Predictions of a model fitted to DFT for possibly hypothetical materials (not first-principles results)

[ML-r²SCAN] Mg₃Si₆P₈ in Pm3̄m: estimated Eg^dir (with SOC) = 1.31 eV
[ML-r2SCAN+rVV10] MgZnTe2 in I-42d, (102) surface: tensile surface stress τ averaged over in-plane directions = 0.23 N/m